compound, theory, remark, predicted Tauc gap [eV]
"non-crystalline germanium-antimony-tellurium (28 at.% Ge, 25 at.% Sb and 47 at.% Te)", ML-r²SCAN with HSE06's shift, a learned potential made the glass; this method failed a lab check, 0.4
"non-crystalline indium-germanium-tellurium-selenium (33 at.% In, 30 at.% Ge, 23 at.% Te and 14 at.% Se)", ML-r²SCAN with HSE06's shift, a learned potential made the glass; this method failed a lab check, 0.3